# A fitted model's guesses for known or invented materials

ML-r2SCAN+rVV10 run on Y6C3N2 in #12 finished: predicted energy band gap = 0.00 eV
ML-r2SCAN run on ordered Na0.5Li0.5NbSe2 in #115 finished: predicted energy band gap = 0.57 eV